# Surrogate-model predictions for known or invented materials (not calculations)

[ML-r²SCAN+U] Mn3 O8 Ra2 (C2/m), absolute temperature 300 K: median group speed of heat-conducting phonon modes = 2.58 km s⁻¹
[ML-r²SCAN] Cu2 La4 O7 (C2/m), absolute temperature 300 K: median group speed of heat-conducting phonon modes = 2.65 km s⁻¹
[ML-r²SCAN] scandium niobate (P2_1/c), absolute temperature 300 K: median group speed of heat-conducting phonon modes = 3.69 km s⁻¹
[ML-r²SCAN+rVV10] Hg7 S16 Sn1 Zn8 (P1), absolute temperature 300 K: median group speed of heat-conducting phonon modes = 1.46 km s⁻¹
[ML-r²SCAN] Ba4 N2 S1 (Cmcm), absolute temperature 300 K: median group speed of heat-conducting phonon modes = 1.67 km s⁻¹
[ML-r²SCAN] Ge1 O1 S1 (F-43m), absolute temperature 300 K: median group speed of heat-conducting phonon modes = 2.97 km s⁻¹
[ML-r²SCAN+U] Mg5MnO6 (C2/m), at 300 K: median group speed of heat-conducting phonon modes = 5.39 km s⁻¹
[ML-r²SCAN] C3 Ca3 Te1 (P1), absolute temperature 300 K: median group speed of heat-conducting phonon modes = 2.63 km s⁻¹
[ML-r²SCAN] Li3 Sb2 Y1 (P-3m1), absolute temperature 300 K: median group speed of heat-conducting phonon modes = 2.38 km s⁻¹
[ML-r²SCAN] B2 C2 Sr1 (I4/mcm), absolute temperature 300 K: median group speed of heat-conducting phonon modes = 5.58 km s⁻¹
[ML-r²SCAN+U] In3VO7 (P21/c), at 300 K: median group speed of heat-conducting phonon modes = 2.77 km s⁻¹
[ML-r²SCAN] Ba1 Pb1 S2 (R-3m), absolute temperature 300 K: median group speed of heat-conducting phonon modes = 1.79 km s⁻¹
[ML-r²SCAN] Ba1 Ga2 K2 O13 Ti4 (C2/c), absolute temperature 300 K: median group speed of heat-conducting phonon modes = 2.59 km s⁻¹
[ML-r²SCAN] Mo3 O12 Re7 (P2_1/c), absolute temperature 300 K: median group speed of heat-conducting phonon modes = 2.68 km s⁻¹
[ML-r²SCAN+rVV10] Li3 Se4 V1 (P-43m), absolute temperature 300 K: median group speed of heat-conducting phonon modes = 1.55 km s⁻¹
[ML-r²SCAN+rVV10] Br2 Cs2 Hg1 I2 (P2_1/m), absolute temperature 300 K: median group speed of heat-conducting phonon modes = 1.027 km s⁻¹
[ML-r²SCAN] H14 N6 O1 P2 Se2 (Cc), absolute temperature 300 K: median group speed of heat-conducting phonon modes = 1.95 km s⁻¹
[ML-r²SCAN] O22 Re2 W5 (Cmc2_1), absolute temperature 300 K: median group speed of heat-conducting phonon modes = 2.24 km s⁻¹
[ML-r²SCAN] Cd2 Cs1 K1 P2 (P-3m1), absolute temperature 300 K: median group speed of heat-conducting phonon modes = 1.82 km s⁻¹
[ML-r²SCAN] K2 Na1 O4 P1 (Pnma), absolute temperature 300 K: median group speed of heat-conducting phonon modes = 2.46 km s⁻¹
[ML-r²SCAN+rVV10] Cs6Rb4Sc2Ge3S20 (C2/m), at 300 K: median group speed of heat-conducting phonon modes = 1.59 km s⁻¹
[ML-r²SCAN] LiCaH3 (Im-3m), at 300 K: median group speed of heat-conducting phonon modes = 4.22 km s⁻¹
[ML-r²SCAN+rVV10] Al1 Ca1 Ga1 Se4 (P4/nbm), absolute temperature 300 K: median group speed of heat-conducting phonon modes = 2.14 km s⁻¹
[ML-r²SCAN+rVV10] La1 O9 Ta3 (Cmcm), absolute temperature 300 K: median group speed of heat-conducting phonon modes = 2.56 km s⁻¹
[ML-r²SCAN] Ga1 N2 P1 Sr3 (P2_1/c), absolute temperature 300 K: median group speed of heat-conducting phonon modes = 2.57 km s⁻¹
[ML-r²SCAN] Li1 O7 Sc1 V2 (P-1), absolute temperature 300 K: median group speed of heat-conducting phonon modes = 2.90 km s⁻¹
[ML-r²SCAN] Na1 O4 Sr1 V1 (P2/c), absolute temperature 300 K: median group speed of heat-conducting phonon modes = 2.46 km s⁻¹
[ML-r²SCAN] monoclinic cerium niobate, absolute temperature 300 K: median group speed of heat-conducting phonon modes = 2.70 km s⁻¹
[ML-r²SCAN] Al1 Mo1 O6 Sc1 (P1), absolute temperature 300 K: median group speed of heat-conducting phonon modes = 3.86 km s⁻¹
[ML-r²SCAN+rVV10] Au2 Ba1 Cd1 S3 Se1 (P1), absolute temperature 300 K: median group speed of heat-conducting phonon modes = 1.30 km s⁻¹
[ML-r²SCAN+rVV10] Ag2 Se4 Si1 Zn1 (I-42m), absolute temperature 300 K: median group speed of heat-conducting phonon modes = 1.46 km s⁻¹
[ML-r²SCAN] As1 Br1 O8 Pr4 (P4_2/m), absolute temperature 300 K: median group speed of heat-conducting phonon modes = 2.30 km s⁻¹